Estimated by a model fitted to DFT

- rutile SnO2 in P42/mnm, nearest-neighbour configuration of the Zn_Sn substitutional defect and a single F interstitial: ML-predicted HSE06 complex binding energy, Zn_Sn(-1) + F_i(0) → Zn_Sn–F_i(-1) 0.97 eV
- zinc-blende GaAs in F-43m, nearest-neighbour pair of Se on the As sublattice and substitutional Sn on the Ga site: ML-HSE06 binding energy (Fermi level at the conduction band's bottom) 0.16 eV
- Si in Fd-3m, vacancy-mediated Cr diffusion, diamond-cubic, on Si's site, paired with a vacancy of Si, charge -2: ML-predicted HSE06 migration barrier 1.68 eV
- polar orthorhombic HfO2, Lu_Hf-O_i pair: ML-predicted HSE06 (remark: shallow levels aren't counted) +2/+1 level relative to the VBM 0.52 eV
- Sc2O3 in Ia-3, S hopping via vacancies, bixbyite, on O's site, paired with a vacancy of O, charge 0: ML-estimated r2SCAN long-range migration barrier 2.84 eV
- monoclinic ZrO2, Nb on the Zr site paired with Ti on the Zr site: estimated HSE06 binding energy associated with Nb_Zr(+1) + Ti_Zr(+1) → Nb_Zr–Ti_Zr(+2) -0.07 eV
- GaP in F-43m, +4 state of interstitial Sn atoms, zinc-blende: ML-estimated r2SCAN migration barrier 2.01 eV
- InGaZnO4 in P2/m, Mn_Zn substitutional defect and an empty In lattice site side by side, an ordered alloy: ML-HSE06 neutral binding energy 0.83 eV
- antiferrodistortive SrTiO3, Si_O substitutional defect paired with Ta on the Sr sublattice at nearest-neighbour distance: ML-predicted HSE06 (remark: shallow levels aren't counted) +1/0 thermodynamic level (from VBM) 3.03 eV
- β-Ga2O3, Ni_i-Ni_i pair: ML-predicted HSE06 (remark: shallow levels aren't counted) transition level above valence band (+1/0) 3.26 eV
- zinc-blende SiGe in F-43m, Ag_Ge-N_i complex, an ordered alloy: ML-predicted HSE06 neutral complex dissociation energy 1.04 eV
- SiC in P63mc, Ta substituting Si and migrating via a Si vacancy with charge +1, 4H: surrogate r2SCAN migration barrier 5.03 eV
- α-quartz SiO2, one Mg atom in place of a host Si atom directly beside Se substituting for O: estimated HSE06 (remark: shallow levels aren't counted) (+2/+1) level measured from the valence band maximum 1.87 eV
- wurtzite ZnO, complex of P replacing a Zn atom and a Cr atom at an interstitial site: ML-HSE06 (remark: shallow levels aren't counted) +4/+3 thermodynamic level (from VBM) 0.78 eV
- fluorite CeO2, Na_Ce-Sn_Ce pair: ML-predicted HSE06 charge-conserving binding energy for Na_Ce(0) + Sn_Ce(0) → Na_Ce–Sn_Ce(0) 0.63 eV
- La2O3, Se on interstitial sites carrying total charge +2, hexagonal: ML-predicted r2SCAN diffusion barrier 1.36 eV
- TiN in Fm-3m, Nb_N–V_N complex, rock-salt: ML-predicted r2SCAN diffusion barrier 3.79 eV
- LaAlO3 in R-3c, Mo migration by the interstitial mechanism, rhombohedral, charge +6: ML-predicted r2SCAN migration barrier 3.48 eV
- 2H-AlN, Si-on-N substitution immediately neighbouring Y occupying one Al site: estimated HSE06 (remark: shallow levels aren't counted) +4/+3 level, VBM-referenced 0.46 eV
- YF3 in Pnma, migration of interstitial arsenic, orthorhombic, charge +5: ML-estimated r2SCAN migration barrier 2.22 eV
- tetragonal GeO2, Sb atom occupying a Ge site next to Te at an O site: surrogate HSE06 fixed-charge binding energy for Sb_Ge(+1) + Te_O(+4) → Sb_Ge–Te_O(+5) -1.4 eV
- bixbyite Y2O3, Cl_O-Be_i pair: ML-HSE06 binding energy when E_F lies at mid-gap -0.42 eV
- wurtzite BeO in P63mc, vacant O site beside Si on the Be site: ML-HSE06 binding energy (positive if they attract) (Si_Be(-2) + v_O(-1) → Si_Be–v_O(-3)) 4.43 eV
- zinc-blende GaSb, Mn_Ga-V_Ga complex: estimated HSE06 binding energy (attraction positive) for Mn_Ga(-1) + v_Ga(-2) → Mn_Ga–v_Ga(-3) -0.07 eV